Surrogate-model predictions

Task: estimate the ML-predicted r2SCAN+rVV10 result for HfN(100) on a LaScO₃(001) substrate (remark: this method failed a lab check: work of separation).
Answer: work of separation 2.26 J/m^2

Task: estimate the ML-predicted r2SCAN+rVV10 result for Pt(100) on a ZnTe(110) substrate (remark: this method failed a lab check: work of separation).
Answer: work of separation 2.17 J/m^2

Q: What does ML-predicted r2SCAN+rVV10 give for FePt(100) on a TaSb₂(101̄) substrate?
A: The work of separation is 2.9 J/m^2.

Q: What does ML-predicted r2SCAN+rVV10 give for Pt₂Ge₃(201) on a Pb(100) substrate?
A: The work of separation is 1.35 J/m^2.

Task: estimate the ML-predicted r2SCAN+rVV10 result for ScPt₃(100) on a ZnSe(100) substrate (remark: this method failed a lab check: work of separation).
Answer: work of separation 2.14 J/m^2

Q: What does ML-predicted r2SCAN+rVV10 give for Ir(100) on an IrGe(001) substrate?
A: The work of separation is 4.12 J/m^2.

Task: estimate the ML-predicted r2SCAN+rVV10 result for YRh₂(111) on a VRh₃(111) substrate.
Answer: work of separation 4.03 J/m^2

Task: estimate the ML-predicted r2SCAN+rVV10 result for NiAs(101̄0) on a Pd₂Si(112̄1) substrate.
Answer: work of separation 1.95 J/m^2

Q: What does ML-predicted r2SCAN+rVV10 give for AlTi₄N₃(0001) on a MgTe(101̄0) substrate (remark: this method failed a lab check: work of separation)?
A: The work of separation is 1.76 J/m^2.

Task: estimate the ML-predicted r2SCAN+rVV10 result for CaHCl(001) on a ZnAl₂Se₄(100) substrate.
Answer: work of separation 0.21 J/m^2

Q: What does ML-predicted r2SCAN+rVV10 give for Pnnm CuSe2(010) on P-3m1 CaMg2N2(0001) (remark: this method failed a lab check: work of separation)?
A: The work of separation is 0.73 J/m^2.

Q: What does ML-predicted r2SCAN+rVV10 give for Fd-3m TiW(110) [bcc (110)] on Pnma ThS2(100) (remark: this method failed a lab check: work of separation)?
A: The work of separation is 2.43 J/m^2.

Q: What does ML-predicted r2SCAN+rVV10 give for P63mc PbI2(0001) on Fm-3m RbF(100)?
A: The work of separation is 0.16 J/m^2.

Q: What does ML-predicted r2SCAN+rVV10 give for Zr₃AlN(001) on a LaH₂(111) substrate?
A: The work of separation is 1.67 J/m^2.

Task: estimate the ML-predicted r2SCAN+rVV10 result for NbSb₂(001) on a CaGe₂O₅(101̄) substrate (remark: this method failed a lab check: work of separation).
Answer: work of separation 2 J/m^2

Q: What does ML-predicted r2SCAN+rVV10 give for TaO₂(101) on a FeRh(110) substrate?
A: The work of separation is 2.24 J/m^2.